Surrogate-model predictions for known or invented materials (not first-principles results):

a-Ta0.4Si0.39Sc0.11Al0.1OxNy (N/(N+O) = 0.31) by an ML model of a learned potential -> density 5.2 g/cc
Ta (elemental tantalum) (Pm-3n), single titanium impurity atom by ML-r2SCAN -> dissolution energy from the elemental solute 0.1 eV
MAX-phase Ti2AlN (0001)/β-Ag2MoO4 (110) by ML-r²SCAN+rVV10 (remark: this method failed a lab check) -> ideal work of separation 4.6 J/m²
Nb (110) on RuB2 (110) by ML-r²SCAN+rVV10 (remark: this method failed a lab check) -> ideal work of separation 4.9 J/m²
a-Ge31Hf28S22Ga19 by ML-r²SCAN with HSE06's shift (remark: a learned potential made the glass; this method failed a lab check) -> predicted optical band gap (Tauc) 1.8 eV
a-Si72C16H7O5 (mass density 2.171 g cm⁻³) by ML-r²SCAN+rVV10 (remark: a learned potential made the glass) -> E 106 GPa
amorphous HfO2 covered by crystalline Hf3Al by ML-r2SCAN (remark: a learned potential made the glass) -> W_sep (unrelaxed) 3.9 J/m²
Al3ErC3(10-10) (P63/mmc) by ML-RPBE -> DFT (RPBE) adsorption energy for O* -0.5 eV
a-B0.58Zr0.28Al0.14OxNy (N/(N+O) = 0.2) by ML-r²SCAN+rVV10 (remark: a learned potential made the glass) -> density 3.4 g/cc
R-3c AlF3(0001) on R-3m B(10-11) by ML-r²SCAN+rVV10 with HSE06 band edges -> valence band offset Ev(AlF3) − Ev(B) -6.9 eV
CdK2F4 (C2/m), at 300 K by ML-r²SCAN+U -> κ_lat without phonon-isotope scattering 1.6 W m⁻¹ K⁻¹
H-terminated diamond (111) covered by Pd2Ge by ML-r2SCAN -> specific interfacial energy 0.2 J/m²
Y5ZnSb3 (P63/mcm) by ML-r²SCAN+rVV10 -> shear modulus G 44 GPa
Mn4TiS8 (R3) by ML-r2SCAN (remark: without LO-TO splitting) -> ω_max(Γ) 350 cm⁻¹
AcCsO2 (C2/c) by ML-r2SCAN -> ε_inf 3.6
GdRe2N2 (P-3m1), (0001) surface by ML-r2SCAN -> work function φ 3.1 eV